WTaC (P31m, #157)
functional: ML-r²SCAN
mean atomic volume: 12.9 Å³/atom

Pa7LaO19 (R3m, #160)
functional: ML-r²SCAN
hole effective mass in the ab plane: 2.12 mₑ

CoBH4 (C2)
functional: ML-r2SCAN+SOC
electronic band gap at the r2SCAN+SOC level: 0.71 eV

hexagonal molybdenum phosphide (10-11) contact on corundum-type Mg4Nb2O9(0001)
functional: ML-r2SCAN+rVV10 with HSE06 band edges
remark: this method failed a lab check
hole Schottky barrier: 3.87 eV